Sc2PtIn (Immm)
functional: ML-r2SCAN meta-GGA
predicted VBM–CBM gap: 0.00 eV

amorphous (ZrO2)0.907(Al2O3)0.093
functional: ML-r2SCAN+rVV10
remark: a learned potential made the glass
energy of formation ΔEf: -3.60 eV per atom

cubic HgN2O6 (Pa-3)
functional: ML-r2SCAN meta-GGA
shear modulus μ: 7.0 GPa

orthorhombic ordered TiSn0.25Si1.75 (I212121), neutral Si monovacancy (V_Si), silicon chemical potential at its upper limit
functional: ML-r2SCAN meta-GGA
formation energy E_f: 1.78 eV

2L-Pt(OH)2
functional: ML-r2SCAN+rVV10
remark: this method failed a lab check
work of adhesion: 0.723 J/m^2

IrTe2 contact on AlN (10-10)
functional: ML-r2SCAN with HSE06 band edges
remark: this method failed a lab check
Schottky barrier to the conduction band: 3.08 eV

monoclinic Sr2AgSbTe4 (P2/m)
functional: ML-r2SCAN+rVV10
shear modulus μ: 21.1 GPa

body-centered cubic elemental gallium (Im-3m), dilute limit of In doping
functional: ML-r2SCAN meta-GGA
E_sol relative to the pure solute element: 0.50 eV